Zr2CuGe4 [Amm2, No. 38] by ML-r2SCAN meta-GGA → bulk modulus B 120 GPa
InAl2 [P4/mmm], (001) surface by ML-RPBE → DFT-RPBE adsorption energy E_ads of N 0.2 eV